Estimates, from a fitted model

Columns: ML-estimated melting point [K]; ML-estimated Debye temperature θ_D [K]
CeAg8O6, 1176 196
Te₀.₉₆O₀.₀₄Ni, 1275 253
Tb₆PbWO₁₃, 2072 370
DyTl₂Br₅, 803 117
I₃N, 306 102
SbN [R3m], 1053 300
Y₁₃Te₅₇, 1138 165
KTe₄Cu₂Sb, 778 162
Au₁₂As₄Se₁₃, 697 118
NaS₃ (disodium hexasulfide), 513 237
SeF₄ (selenium(IV) fluoride), 250 184
Nd₅Ga₃, 1305 206
Pt₂H₂O₃, 928 278
Hf₉Ni₁₁, 1585 245
V₅P₃, 2137 559
PdN12, 300 206
KSe₅, 535 148
FeN2, 1327 758
Cu₃InS₄, 1160 271
GdAgO₂, 1987 257
NiAu7, 1182 175
SOF₂ (thionyl difluoride), 164 159
Si3Co2 [P-3m1], 1528 593
CdTiBi₂O₆, 1321 296